# Neural-network predictions (not first-principles results)

crystal, symmetry, method, largest electromechanical coupling k_t² [%]
Ga1 Ho3 Mn1 S7, P63, ML-r2SCAN and HSE06, 7.21